Machine-learning estimates, not calculations

ML-HSE06 gives a complex of tellurium substituting for silicon and an oxygen atom at an interstitial site in 4H-SiC (P63mc) (remark: shallow levels aren't counted) a ε(+2/0) − E_V of 1.44 eV. surrogate HSE06 gives the 1NN complex of a single I atom replacing O with one O atom in an interstitial position in HfO2 (Pca21) a complex binding energy, I_O(+3) + O_i(0) → I_O–O_i(+3) of 1.29 eV.